Estimated by a model fitted to DFT

monoclinic HfO2, one Be atom in an interstitial position as a nearest neighbour of interstitial H by surrogate HSE06 -> defect-pair binding energy for Be_i(+2) + H_i(-1) → Be_i–H_i(+1) 1.48 eV